Estimated by a model fitted to DFT

Q: What does estimated r²SCAN give for interstitial vanadium diffusion in SiO2 [P3221, trigonal] (α-quartz, q = +3)?
A: The migration barrier is 0.59 eV.

Task: estimate the ML-estimated r2SCAN result for the -1 state of diffusing I interstitials in TiO2 [P42/mnm] (rutile).
Answer: migration barrier 1.17 eV

Q: What does surrogate HSE06 give for hafnium replacing an aluminum atom next to a P_Al substitution in w-AlN?
A: The reaction energy gain for Hf_Al(+1) + P_Al(+2) → Hf_Al–P_Al(+3) is -0.93 eV.

Task: estimate the ML-HSE06 result for the Na_Hf-Ta_Hf pair in m-HfO2.
Answer: binding energy (positive if they attract) (Na_Hf(-1) + Ta_Hf(+1) → Na_Hf–Ta_Hf(0)) 0.4 eV

Task: estimate the surrogate r2SCAN result for the O_Si–V_Si complex in fluorite-type CoSi2.
Answer: long-range migration barrier 1.56 eV

Q: What does surrogate HSE06 hybrid DFT give for a defect pair of a F dopant on a Si site and an interstitial vanadium atom in 4H-SiC [#186]?
A: The binding energy of the complex (positive means attraction) for n-type limit, E_F = E_c is 4.04 eV.

Q: What does surrogate DFT (r2SCAN) give for vanadium diffusing interstitially in diamond-cubic elemental silicon [Fd3̄m, no. 227] (q=-1)?
A: The migration barrier is 1.42 eV.

Q: What does ML-predicted HSE06 give for Ge on Si's site next to P on N's site in beta-Si3N4 [P63/m]?
A: The binding energy (positive if they attract) (Ge_Si(-2) + P_N(0) → Ge_Si–P_N(-2)) is 1.12 eV.

Q: What does ML-predicted HSE06 give for F on the O sublattice with a single S atom replacing O as its nearest neighbour in HfZrO4 [Pc] (an ordered alloy) (remark: shallow levels aren't counted)?
A: The -1/-3 thermodynamic level (from VBM) is 5.47 eV.

Task: estimate the ML-estimated HSE06 result for one S atom in place of a host O atom and a single Nb atom replacing Ge side by side in rutile GeO2 (remark: shallow levels aren't counted).
Answer: +3/+1 thermodynamic level (from VBM) 0.62 eV

Q: What does ML-predicted HSE06 give for substitutional In on the O sublattice paired with Si replacing an In atom in bixbyite In2O3?
A: The equilibrium binding energy at mid-gap is 0.7 eV.

Task: estimate the surrogate HSE06 result for one Al atom in place of a host W atom adjacent to the Sc-on-W substitution in bulk 2H-WSe2 (remark: shallow levels aren't counted).
Answer: energy of the -1/-2 transition above the valence band top 0.74 eV

Task: estimate the estimated HSE06 result for the Zr_Al-V_O pair in rhombohedral LaAlO3 (remark: shallow levels aren't counted).
Answer: energy of the +1/0 transition above the valence band top 5.31 eV

Task: estimate the ML-HSE06 result for one N atom in place of a host O atom next to substitutional Zn on the Y site in bixbyite Y2O3 (remark: shallow levels aren't counted).
Answer: +1/-1 level, VBM-referenced 2.45 eV

Q: What does surrogate HSE06 give for interstitial F next to a Li_i interstitial in diamond-cubic Ge [Fd-3m]?
A: The binding energy (positive if they attract) (F_i(-1) + Li_i(+1) → F_i–Li_i(0)) is 0.55 eV.

Task: estimate the surrogate HSE06 result for a Hf_Ga substitution beside C in place of one N atom in wurtzite GaN [P63mc].
Answer: association energy for C_N(-1) + Hf_Ga(+1) → C_N–Hf_Ga(0) 0.5 eV

Q: What does ML-predicted r2SCAN give for diffusing Te interstitials [0] in rutile SnO2?
A: The hopping barrier for long-range diffusion is 0.6 eV.

Q: What does surrogate HSE06 give for Re substituting for Zr directly beside substitutional W on the Zr site in monoclinic ZrO2 (remark: shallow levels aren't counted)?
A: The +3/+2 transition level relative to the CBM (downward) is 2.41 eV.

Task: estimate the surrogate HSE06 result for W substituting for Si and a vacancy left by a missing N atom on neighbouring sites in sinoite (Si2N2O) (remark: shallow levels aren't counted).
Answer: -1/-2 ionization level above the VBM 5.67 eV

Q: What does ML-HSE06 give for Zr substituting for Mo beside Sn on the Mo site in 2H-MoS2 [P63/mmc]?
A: The Fermi-level-dependent binding energy at mid-gap is -0.5 eV.

Task: estimate the estimated HSE06 result for the C_O-Sc_i pair in bixbyite Sc2O3 (remark: shallow levels aren't counted).
Answer: +3/+1 level, VBM-referenced 2.34 eV

Q: What does ML-hybrid DFT (HSE06) give for a vanadium interstitial defect adjacent to Zn-site Sn in zinc monoxide?
A: The binding energy (positive if they attract) (Sn_Zn(+2) + vanadium_i(+3) → Sn_Zn–vanadium_i(+5)) is -2.27 eV.

Task: estimate the estimated r2SCAN result for Cl migration by the interstitial mechanism in WS2 [P63/mmc] (bulk 2H, charge +1).
Answer: migration barrier 0.9 eV

Q: What does estimated HSE give for tin on a lattice site neighboring a vanadium interstitial defect in diamond (carbon)?
A: The E_bind for (Sn_C-vanadium_i)^0 formed from Sn_C^0 + vanadium_i^0 (energy released on pairing) is 1.42 eV.

Q: What does ML-estimated HSE06 give for Ta on the Al site beside I in place of one O atom in alpha-Al2O3 [R-3c] (remark: shallow levels aren't counted)?
A: The distance of the +1/0 level below the conduction band is 1.52 eV.

Task: estimate the ML-predicted HSE06 result for K occupying one La site adjacent to W at a site normally held by La in hexagonal La2O3 [P-3m1].
Answer: binding energy with pair and constituents neutral 5.88 eV

Q: What does surrogate r2SCAN give for the +1 state of Y on interstitial sites in rhombohedral LiTaO3?
A: The long-range migration barrier is 1.37 eV.

Task: estimate the ML-predicted HSE06 result for Nb substituting for In beside N at a P site in cubic InP [F-43m].
Answer: complex binding energy for total charge +1 0.14 eV

Task: estimate the ML-HSE06 result for a complex of B at a Ga site and a Mn interstitial in zinc-blende GaAs.
Answer: neutral binding energy 0.21 eV

Task: estimate the ML-estimated HSE06 result for Be on In's site next to Nb on Zn's site in crystalline InGaZnO4, with Ga and Zn ordered in rows (remark: shallow levels aren't counted).
Answer: +2/+1 transition level relative to the CBM (downward) 0.48 eV

Q: What does ML-predicted HSE06 give for the V_N defect next to the Ba_B substitutional defect in bulk hexagonal BN (remark: shallow levels aren't counted)?
A: The thermodynamic charge transition level (+2/+1) from the valence band is 0.21 eV.

Q: What does ML-HSE06 give for interstitial Sn atoms [0] in zinc-blende ZnTe?
A: The migration energy is 0.68 eV.